Estimates from a network trained on simulations for known or invented materials (not calculations).

A Se vacancy defect in Cd1 Se1 in #186 was studied in ML-r2SCAN+rVV10 with HSE06 band edges (remark: further charges may be stable), where its acceptor ionization energy (-/0) equals 1.9 eV.

A dilute Ga solute in Zr in I4/mmm was studied in ML-DFT-r2SCAN, where its enthalpy of dissolution of the solute from its elemental form equals -0.9 eV.

The (010) surface of Ca2 Dy2 O5 in #46 was studied in ML-r2SCAN+rVV10 (remark: 4f levels left out), where its ionization potential (IP) equals 5.6 eV.

Within ML-DFT-r2SCAN, Bi3 Ni2 Pd24 Te4 in #12 is found to have a predicted E_gap of 0.0 eV.

Mg3MnTe2S2 in Cmm2 was studied in ML-DFT-HSE06, where its predicted E_gap equals 3.1 eV.

Within ML-DFT-r2SCAN, In2 O5 Ra2 in #123 is found to have a high-frequency dielectric constant of 4.6.

a C2/c Nb2O5(100)/R-3m Sr3P2O8(01-12) stack, fit 2 was studied in ML-r2SCAN+rVV10 with HSE06 band edges, where its VBM of Nb2O5 relative to Sr3P2O8 equals -0.2 eV.

Within ML-r2SCAN+rVV10, In1 S1 Sc1 Se1 in #160 is found to have a predicted E_gap of 0.5 eV.

the Zr2Cu/β-Ga2O3(100) interface was studied in ML-DFT-r2SCAN, where its interfacial energy equals -3.9 J m⁻².

Within ML-DFT-r2SCAN, SrAg2SnF8 in P2/m (remark: without LO-TO splitting) is found to have a highest-frequency Γ mode without LO–TO splitting of 541 cm-1.

Cu1 Dy1 Sr2 in #139 was studied in ML-DFT-r2SCAN, where its G equals 14 GPa.

B1 Pt1 Ti1 in #164 was studied in ML-DFT-r2SCAN, where its G equals 89 GPa.